MgHf2Al2 (P4/mbm, no. 127); ML-r2SCAN meta-GGA; g(EF): 0.306 per eV per atom
Mg12Zn3In2Au3 (C2, no. 5); ML-r2SCAN meta-GGA; g(EF): 0.308 per eV per atom
Tm4CuTeAsS3 (C2/m); ML-r2SCAN+rVV10; g(EF): 0.201 per eV per atom
Y2IrPd8 (P4/mmm, no. 123); ML-r2SCAN meta-GGA; g(EF): 0.539 per eV per atom